Surrogate-model predictions

According to estimated HSE06, Y on Al's site next to a vacancy of O in θ-Al2O3 [C2/m] (remark: shallow levels aren't counted) has a +2/0 charge-state transition energy above the VBM of 3.39 eV. At the ML-estimated HSE06 level, a nearest-neighbor pair of nitrogen replacing a fluorine atom and germanium at a calcium site in CaF2 [Fm-3m] (remark: shallow levels aren't counted) shows a location of ε(-2/-4) above the valence band edge of 8.81 eV. At the estimated HSE06 level, one Hf atom in place of a host W atom and one N atom in place of a host S atom on neighbouring sites in bulk 2H-WS2 (remark: shallow levels aren't counted) shows a thermodynamic charge transition level (-2/-3) from the valence band of 1.34 eV. At the ML-HSE06 level, a Cr interstitial beside a Ca_In substitution in InGaZnO4 [P2/m] (an ordered alloy) (remark: shallow levels aren't counted) shows a ε(+2/+1) − E_V of 1.7 eV. According to ML-estimated HSE06, the first-neighbour pair formed by an interstitial Co atom and P on the Ge sublattice in α-Ge (remark: shallow levels aren't counted) has a +2/0 level, VBM-referenced of 0.62 eV. At the ML-HSE06 level, the first-neighbour pair formed by the La-on-Zr substitution and a single Ti atom replacing Zr in HfZrO4 [Pc] (an ordered alloy) (remark: shallow levels aren't counted) shows a thermodynamic -1/-2 level above the valence band of 4.04 eV. According to surrogate HSE06, the N monovacancy next to one Fe atom in an interstitial position in BN [F-43m] (remark: shallow levels aren't counted) has a transition level above valence band (+2/+1) of 2.02 eV. According to estimated HSE06, an extra, interstitial O atom beside Pd on the Si site in silicon (remark: shallow levels aren't counted) has a +1/0 thermodynamic level (from VBM) of 0.14 eV. At the ML-predicted HSE06 level, the 1NN complex of Y occupying one Hf site with the Hf monovacancy in monoclinic HfO2 (remark: shallow levels aren't counted) shows a ε(-1/-3) referenced to the valence band edge of 2.16 eV. At the estimated HSE06 level, an extra, interstitial N atom next to an O atom at an interstitial site in alpha-quartz SiO2 [P3221] (remark: shallow levels aren't counted) shows a transition level above valence band (-1/-3) of 6.21 eV. At the ML-estimated HSE06 level, Te on the O sublattice and Ga on the O sublattice side by side in fluorite CeO2 (remark: shallow levels aren't counted) shows a 0/-1 charge-state transition energy above the VBM of 2.68 eV. At the ML-estimated HSE06 level, N at a site normally held by O with the S-on-O substitution as its nearest neighbour in MgO [Fm-3m] (remark: shallow levels aren't counted) shows a transition level above valence band (0/-1) of 2.74 eV. At the ML-estimated HSE06 level, C on Si's site next to interstitial Li in 4H-SiC [P63mc] (remark: shallow levels aren't counted) shows a thermodynamic +1/-1 level above the valence band of 2.7 eV. According to ML-estimated HSE06, a S_O substitution paired with a Ni interstitial in β-Ga2O3 [C2/m] (remark: shallow levels aren't counted) has a +4/+2 charge-state transition energy above the VBM of 1.04 eV. At the estimated HSE06 level, a vacancy of O next to a vacancy of Si in zircon-type HfSiO4 (remark: shallow levels aren't counted) shows a thermodynamic +1/0 level above the valence band of 2.5 eV. According to ML-estimated HSE06, the Ga_Zr substitutional defect in the first coordination shell of a single O interstitial in monoclinic ZrO2 (remark: shallow levels aren't counted) has a transition level above valence band (-1/-3) of 2.7 eV.